Calculated results with some random noise added

| compound | symmetry | system | theory | result |
|---|---|---|---|---|
| Hf0.5Zr0.5O2 in hafnia's polar orthorhombic form, with Hf and Zr in alternate (001) planes | - | interstitial Pd atom with charge 0 | approximate HSE06 | kinetic barrier to long-range diffusion (along [1 0 0]) 1.17 eV |
| monoclinic HfO2 | P21/c | substitutional Si on the Hf site next to the Sc-on-Hf substitution | approximate HSE06 | -1/-2 level, VBM-referenced 4.66 eV |
| 3C-SiC | - | B atom occupying a C site | approximate HSE06 | +1/0 level, VBM-referenced 0.11 eV |